| Compound | Symmetry | Method | Result |
|---|---|---|---|
| hexagonal Sr9Ra3N2 | P-6m2 | ML-r²SCAN | orientation-averaged linear expansion coefficient α(300 K) 19.8 ppm/K |
| hexagonal chromium diboride | P63/mmc | ML-r²SCAN | orientation-averaged linear expansion coefficient α(300 K) 5.2 ppm/K |
| monoclinic Nb5Tc2NO16 | Pm | ML-r²SCAN | orientation-averaged linear expansion coefficient α(300 K) 3.9 ppm/K |
| monoclinic TiNb2MoC4 | P21/m | ML-r²SCAN, quasi-harmonic to first order | average linear CTE at 300 K (r2SCAN) 6.3 ppm/K |
| tetragonal ZnSc2O4 | P4122 | ML-r²SCAN | orientation-averaged linear expansion coefficient α(300 K) 7.5 ppm/K |
| tetragonal Si2GeRh12Au9 | P4/mmm | ML-r²SCAN, quasi-harmonic to first order | average linear CTE at 300 K (r2SCAN) 11.5 ppm/K |
| orthorhombic PdMgSi | Aea2 | ML-r²SCAN, quasi-harmonic to first order | average linear CTE at 300 K (r2SCAN) 13.9 ppm/K |
| rhombohedral Sc4Zn2Ni | R-3m | ML-r²SCAN, quasi-harmonic to first order | average linear CTE at 300 K (r2SCAN) 12.9 ppm/K |
| cubic Li2Er2B2TeO10 | F-43m | ML-r²SCAN | orientation-averaged linear expansion coefficient α(300 K) 7.4 ppm/K |
| hexagonal Mg2BeB2C | P-6m2 | ML-r²SCAN | orientation-averaged linear expansion coefficient α(300 K) 9.2 ppm/K |
| orthorhombic Ta3Nb4Si15Mo13Rh9 | Amm2 | ML-r²SCAN, quasi-harmonic to first order | average linear CTE at 300 K (r2SCAN) 6.7 ppm/K |
| trigonal Hf4Sn2CdN | P-3m1 | ML-r²SCAN, quasi-harmonic to first order | average linear CTE at 300 K (r2SCAN) 9.7 ppm/K |
| rhombohedral Y2Sc3Pd5C10 | R3m | ML-r²SCAN, quasi-harmonic to first order | average linear CTE at 300 K (r2SCAN) 8.4 ppm/K |
| monoclinic Ba12ThPdO16 | C2/c | ML-r²SCAN+rVV10 | orientation-averaged linear expansion coefficient α(300 K) 11.9 ppm/K |
| orthorhombic Pb3Ti2O7 | Imm2 | ML-r²SCAN | orientation-averaged linear expansion coefficient α(300 K) 8.2 ppm/K |
| Ta3BN2 | Cmcm | ML-r²SCAN, quasi-harmonic to first order | average linear CTE at 300 K (r2SCAN) 5.3 ppm/K |
| triclinic zinc metatitanate | P-1 | ML-r²SCAN | orientation-averaged linear expansion coefficient α(300 K) 4.1 ppm/K |
| BaFe2P2 | I4/mmm | ML-r²SCAN+rVV10, quasi-harmonic to first order | average linear CTE at 300 K (r2SCAN) 11.8 ppm/K |
| Rh2Cr2N3 | R-3m | ML-r²SCAN, quasi-harmonic to first order | average linear CTE at 300 K (r2SCAN) 7.1 ppm/K |
| cubic Nb2Pd2C2Se | I-43m | ML-r²SCAN, quasi-harmonic to first order | average linear CTE at 300 K (r2SCAN) 7.4 ppm/K |
| trigonal Tm2Cr2TeWO12 | P-31c | ML-r²SCAN+U | orientation-averaged linear expansion coefficient α(300 K) 4.8 ppm/K |
| rhombohedral CuNSiTe | R3m | ML-r²SCAN+rVV10, quasi-harmonic to first order | average linear CTE at 300 K (r2SCAN) 8.1 ppm/K |
| monoclinic Ta3NiGe4O | Pm | ML-r²SCAN | orientation-averaged linear expansion coefficient α(300 K) 8.7 ppm/K |
| monoclinic BaZnSbTe4 | Pm | ML-r²SCAN, quasi-harmonic to first order | average linear CTE at 300 K (r2SCAN) 17.2 ppm/K |
| ZrPS | P4/nmm | ML-r²SCAN+rVV10, quasi-harmonic to first order | average linear CTE at 300 K (r2SCAN) 11.6 ppm/K |
| hexagonal ZnTi4N3 | P63/mmc | ML-r²SCAN, quasi-harmonic to first order | average linear CTE at 300 K (r2SCAN) 7.9 ppm/K |
| monoclinic SrCuCrS3 | P21/m | ML-r²SCAN+rVV10, quasi-harmonic to first order | average linear CTE at 300 K (r2SCAN) 13.3 ppm/K |
| triclinic LuCuO3 | P-1 | ML-r²SCAN, quasi-harmonic to first order | average linear CTE at 300 K (r2SCAN) 7.6 ppm/K |
| Hf2Rh5SnNi | P4/mmm | ML-r²SCAN, quasi-harmonic to first order | average linear CTE at 300 K (r2SCAN) 8.7 ppm/K |
| Cr2S3 | Fddd | ML-r²SCAN | orientation-averaged linear expansion coefficient α(300 K) 9.6 ppm/K |
| monoclinic BSbO4 | P21/c | ML-r²SCAN, quasi-harmonic to first order | average linear CTE at 300 K (r2SCAN) 4.3 ppm/K |
| tetragonal Al4CdSiGe2As8 | I-42m | ML-r²SCAN+rVV10, quasi-harmonic to first order | average linear CTE at 300 K (r2SCAN) 5.1 ppm/K |